Estimated by a model fitted to DFT

film of VS₄ (111̄) [C2/c] on BaTiO₃ (210) [P4mm] by ML-predicted r2SCAN+rVV10 -> W_sep 0.5 J/m^2
film of TlBiTe₂ (101̄4) [R3̄m] on ZrSiO₄ (110) [I4₁/amd] by ML-predicted r2SCAN+rVV10 -> W_sep 0.4 J/m^2
film of CoPt (001) [P4/mmm] on YZn (111) [Pm3̄m] by ML-predicted r2SCAN+rVV10 -> W_sep 3.9 J/m^2
film of Ti₉Se₂ (010) [Pbam] on TiSi (210) [Pnma] by ML-predicted r2SCAN+rVV10 -> W_sep 2.3 J/m^2
I41md NbAs(001) on R-3m BaSiF6(10-10) by ML-predicted r2SCAN+rVV10 (remark: this method failed a lab check: work of separation) -> W_sep 0.4 J/m^2
film of TiIr₃ (110) [Pm3̄m] on V₂AlC (0001) [P6₃/mmc] by ML-predicted r2SCAN+rVV10 -> W_sep 5.8 J/m^2
film of CuAl₂ (110) [I4/mcm] on AgInS₂ (110) [I4̄2d] by ML-predicted r2SCAN+rVV10 (remark: this method failed a lab check: work of separation) -> W_sep 1.3 J/m^2
Pnma IrSi(011) on Fm-3m LaH2(111) by ML-predicted r2SCAN+rVV10 -> W_sep 2.4 J/m^2
film of LaRh (001) [Cmcm] on TcP₃ (100) [Pnma] by ML-predicted r2SCAN+rVV10 (remark: this method failed a lab check: work of separation) -> W_sep 2.6 J/m^2
film of CaTi₂O₄ (010) [Cmcm] on Pd₇Se₄ (100) [P2₁2₁2] by ML-predicted r2SCAN+rVV10 -> W_sep 2.3 J/m^2
film of KErTe₂ (101̄4) [R3̄m] on Si (110) [Fd3̄m] by ML-predicted r2SCAN+rVV10 -> W_sep 0.8 J/m^2
Pnma MoGe2(101) on Fm-3m Ag(100) by ML-predicted r2SCAN+rVV10 -> W_sep 2.2 J/m^2
film of Na (111) [Im3̄m] on Au (100) [Fm3̄m] by ML-predicted r2SCAN+rVV10 -> W_sep 1.7 J/m^2
film of Ti₂O (0001) [P3̄m1] on BaF₂ (111) [Fm3̄m] by ML-predicted r2SCAN+rVV10 (remark: this method failed a lab check: work of separation) -> W_sep 1.1 J/m^2
Ti (0001) deposited on ThO₂ (111) by ML-predicted r2SCAN+rVV10 (remark: this method failed a lab check: a work of adhesion's change between two substrates) -> W_sep 1.9 J/m^2
Im-3m Na(110) on P63/mmc K3As(0001) by ML-predicted r2SCAN+rVV10 (remark: this method failed a lab check: work of separation) -> W_sep 0.3 J/m^2
film of CoGe (110) [C2/m] on TiSi₂ (001) [Fddd] by ML-predicted r2SCAN+rVV10 -> W_sep 4 J/m^2
film of MgAu (110) [Pm3̄m] on CoPt (100) [P4/mmm] by ML-predicted r2SCAN+rVV10 -> W_sep 3.2 J/m^2
Pm-3m VIr3(100) on Pnma SrRuO3(010) by ML-predicted r2SCAN+rVV10 -> W_sep 5.3 J/m^2
film of Ru (0001) [P6₃/mmc] on MgH₂ (101) [P4₂/mnm] by ML-predicted r2SCAN+rVV10 (remark: this method failed a lab check: work of separation) -> W_sep 2.4 J/m^2
film of V₅Si₃ (110) [I4/mcm] on Sc₂Te₃ (001) [Fddd] by ML-predicted r2SCAN+rVV10 (remark: this method failed a lab check: work of separation) -> W_sep 1.8 J/m^2
film of LaNi₂ (100) [Fd3̄m] on Ta₂Se (001) [P4/nmm] by ML-predicted r2SCAN+rVV10 -> W_sep 1.3 J/m^2
Pm-3m TbMg(111) on Fd-3m YRh2(111) by ML-predicted r2SCAN+rVV10 -> W_sep 3.5 J/m^2
film of NdSb (100) [Fm3̄m] on SrTe (100) [Fm3̄m] by ML-predicted r2SCAN+rVV10 (remark: this method failed a lab check: work of separation) -> W_sep 0.9 J/m^2
film of Nb₃Au (111) [Pm3̄n] on RbLaSe₂ (0001) [R3̄m] by ML-predicted r2SCAN+rVV10 (remark: this method failed a lab check: work of separation) -> W_sep 0.3 J/m^2
I4/mcm Ni2B(101) on P63/mmc Co(0001) by ML-predicted r2SCAN+rVV10 -> W_sep 4.2 J/m^2
Pd(001) on B-ended Ta2B(001) (CuAl2 structure) by ML-predicted r2SCAN+rVV10 (remark: this method has passed no lab check, and failed one on pairs that react) -> W_sep 4.6 J/m^2
film of V₈N (100) [P4₂/mnm] on ScB₁₂ (110) [Fm3̄m] by ML-predicted r2SCAN+rVV10 -> W_sep 6.2 J/m^2
film of W (100) [Im3̄m] on Mg₂Si (111) [Fm3̄m] by ML-predicted r2SCAN+rVV10 (remark: this method failed a lab check: work of separation) -> W_sep 3.2 J/m^2
film of Ti (0001) [P6₃/mmc] on Sb₂S₃ (101) [Pnma] by ML-predicted r2SCAN+rVV10 (remark: this method failed a lab check: work of separation) -> W_sep 3.5 J/m^2
film of NiSb₂ (010) [Pnnm] on GeSe (001) [Pnma] by ML-predicted r2SCAN+rVV10 (remark: this method failed a lab check: work of separation) -> W_sep 0.5 J/m^2
film of Ba₂ZnAs₂ (010) [Ibam] on HfO₂ (111̄) [P2₁/c] by ML-predicted r2SCAN+rVV10 -> W_sep 0.7 J/m^2